Rough figures, taken from calculations and perturbed at random.

Within the approximate DFT-r2SCAN approximation, the solute-vacancy binding energy (positive if they attract) for Mo migration by the vacancy mechanism in Ta (Im-3m, bcc, on Ta's site, paired with a vacancy of Ta) takes the value about 0.11 eV.
This section concerns the Si0.5Ge0.5-on-Si(111) heterojunction (remark: the alloy is an ordered stand-in), whose conduction band offset (Si0.5Ge0.5 less Si) in approximate DFT-HSE06 is -0.03 eV.
Based on approximate HSE06+SOC, the electron barrier from the first layer into the second for the InAs0.4375P0.5625/In0.625Al0.375As0.875P0.125 heterojunction on a (001) InP substrate is estimated at about 0.45 eV.
This section concerns the Pd (111)/Ta3N5 (110) interface (remark: this method failed its lab check), whose work of separation in approximate r²SCAN+rVV10 is about 2.0 J/m².
For the conduction offset (film less substrate) for I41/a SrMoO4 (001) on Cmc21 SrBi2Ta2O9 (100), the approximate r²SCAN+rVV10 with HSE06 band edges value is about 1.2 eV.
Here the binding energy (positive if they attract) (between neutral defects) for P on C's site next to Sc on Si's site in 4H-SiC (P63mc) is given by approximate DFT-HSE06 as about 3.21 eV.
